Predictions of a model fitted to DFT for known or invented materials

Formula  Symmetry  Case  Theory  Remark  Result
ScPd<sub>9</sub>Sb<sub>2</sub>  P4/mmm, tetragonal  -  ML-r2SCAN  -  B 160 GPa
K8Ni9Ca13Pb2O40  P-1  -  ML-r2SCAN  -  lowest energy among non-FM spin configurations, referenced to FM -1 meV per magnetic atom
CaHfZn<sub>2</sub>  P2<sub>1</sub>/m, monoclinic  -  ML-r2SCAN  -  root mean square (RMS) electron velocity on the Fermi surface 3.75 ×10⁵ m/s
Li<sub>2</sub>SrHfO<sub>4</sub>  I-42m, tetragonal  -  ML-r2SCAN shifted to the HSE06 gap  -  refractive index n (λ → ∞) 1.80
La4CuON  Cmcm  -  ML-r2SCAN  -  maximum plasma frequency 2.88 eV
Hg<sub>2</sub>MnHfO<sub>6</sub>  P4/mmm, tetragonal  -  ML-r2SCAN+U  -  energy separation to the next conduction band of the same spin 0.51 eV
ZnInAlOS<sub>3</sub>  P1, triclinic  -  ML-r2SCAN+rVV10  -  B/G 2.01
GdY<sub>3</sub>Te<sub>4</sub>I<sub>4</sub>  Cmm2, orthorhombic  -  ML-r2SCAN  -  r2SCAN band gap without spin-orbit coupling 1.56 eV
Li<sub>2</sub>SnSeS<sub>4</sub>  P2<sub>1</sub>, monoclinic  -  ML-r2SCAN  -  maximum piezoelectric energy-harvesting figure of merit (FOM) 0.76 GPa
amorphous Si24Se46S30  -  -  ML-r2SCAN+rVV10  a learned potential made the glass  average coordination number Z 2.5
YBiO<sub>2</sub>Te  Cmc2<sub>1</sub>, orthorhombic  -  ML-r2SCAN  -  max. thickness-shear k² 11.4 %
CoBi<sub>2</sub>InO<sub>6</sub>  P2<sub>1</sub>/c, monoclinic  -  ML-r2SCAN  -  energy distance from the lowest conduction band to the next 0.01 eV
barium molybdate  P2<sub>1</sub>/c, monoclinic  300 K  ML-r2SCAN  -  heat-capacity-weighted mean anharmonic linewidth relative to frequency (%) 5.59
Sr2PtAl  P21/m  -  ML-r2SCAN  -  imaginary part of the dielectric function at 633 nm 9.4
barium trisulfide  P2<sub>1</sub>/m, monoclinic  -  ML-r2SCAN+rVV10  -  lattice vibrational free energy at 298 K -24 meV per atom
Zr<sub>2</sub>U<sub>3</sub>TeN<sub>7</sub>  R3, rhombohedral  -  ML-r2SCAN shifted to the HSE06 gap  -  refractive index n in the crystallographic c direction at λ = 589 nm 3.39
MgAl<sub>2</sub>O<sub>4</sub>(001) with a Ni(111) overlayer  -  -  ML-r2SCAN+rVV10  this method failed a lab check  angle of contact 127 degrees
CsKPdC<sub>2</sub>  P4<sub>1</sub>2<sub>1</sub>2, tetragonal  -  ML-r2SCAN  -  D<sub>calc</sub> 3.72 g/cm^3
VNCoNi  Pmmm, orthorhombic  -  ML-r2SCAN  -  spin polarization at the Fermi level -21 %
FeMgO<sub>4</sub>  P2<sub>1</sub>/c, monoclinic  -  ML-r2SCAN  -  D<sub>calc</sub> 4.06 g/cm^3
Sm<sub>3</sub>Sb<sub>5</sub>O<sub>12</sub>  I-43m, cubic  -  ML-r2SCAN  -  Debye temperature from the first moment of the phonon density of states 579 K
NbPd<sub>3</sub>(001)/TiSe<sub>2</sub>(0001)  -  -  ML-r2SCAN+rVV10  -  work function difference (NbPd<sub>3</sub> minus TiSe<sub>2</sub>) -0.78 eV
Ti<sub>4</sub>As<sub>3</sub>  C2/m, monoclinic  -  ML-r2SCAN  -  maximum plasma frequency 2.48 eV
MnNb3Al5Ir5  Amm2  -  ML-r2SCAN  -  D<sub>calc</sub> 11.3 g/cm^3
CrAs<sub>2</sub>RuSeS<sub>3</sub>  P2<sub>1</sub>/c, monoclinic  -  ML-r2SCAN  -  DOS effective mass m*<sub>DOS</sub> (holes) 1.81 m_e
Li<sub>7</sub>BiP<sub>5</sub>  Cmcm, orthorhombic  -  ML-r2SCAN  -  V/N 17.2 Å3/atom
Mg2CdP2  P3m1  at 300 K  ML-r2SCAN  -  percentage of κ<sub>lat</sub> carried by phonon coherences 15.7
NiGe<sub>6</sub>Pd<sub>3</sub>W  I4/mcm, tetragonal  -  ML-r2SCAN  -  hyperbolic bandwidth 0.000 eV
CuCaFeF<sub>6</sub>  P4<sub>2</sub>nm, tetragonal  300 K  ML-r2SCAN+U  -  percentage of κ<sub>lat</sub> carried by phonon coherences 32.0
Ca<sub>2</sub>Mg<sub>3</sub>H<sub>5</sub>F<sub>5</sub>  C2/m, monoclinic  -  ML-DD-r2SCANH with spin-orbit coupling  -  DD-r²SCANH direct–fundamental gap difference E<sub>g</sub>,dir − E<sub>g</sub> 0.259 eV
BaCa<sub>2</sub>MgPt  P-3m1, trigonal  -  ML-r2SCAN  -  reflectivity (450 nm) 43.9 %
H<sub>4</sub>SiO<sub>4</sub>  Cmcm, orthorhombic  -  ML-r2SCAN shifted to the HSE06 gap  -  ideal solar cell efficiency for a 0.5 μm thick absorber with direct absorption only 0.0 %